Surrogate-model predictions

estimated r2SCAN+rVV10 run on Pm-3m TmTl(111) on I-4 Ti3Ge(110) finished: work of separation = 2.41 J/m²
estimated r2SCAN+rVV10 run on ZrOS(100) covered by Mg(0001) (remark: this method failed a lab check: work of separation) finished: work of separation = 1.3 J/m²
estimated r2SCAN+rVV10 run on InOF(101) covered by BaNb₄O₆(100) (remark: this method failed a lab check: work of separation) finished: work of separation = 2.3 J/m²
estimated r2SCAN+rVV10 run on AgMg(110) coating on NaCl(001) (rock salt type) (remark: this method failed a lab check: a work of adhesion's change between two substrates) finished: work of separation = 0.32 J/m²
estimated r2SCAN+rVV10 run on CsBr(100) covered by YGe₃(010) (remark: this method failed a lab check: work of separation) finished: work of separation = 0.57 J/m²
estimated r2SCAN+rVV10 run on PdTe(0001) covered by cubic TaN(100) finished: work of separation = 1.88 J/m²
estimated r2SCAN+rVV10 run on SrZnF₄(001) covered by TaN(10-11) [P-62m] (remark: this method failed a lab check: work of separation) finished: work of separation = 1.52 J/m²
estimated r2SCAN+rVV10 run on Os(0001) coating on YPO₄(100) (zircon type) (remark: this method failed a lab check: a work of adhesion's change between two substrates) finished: work of separation = 0.85 J/m²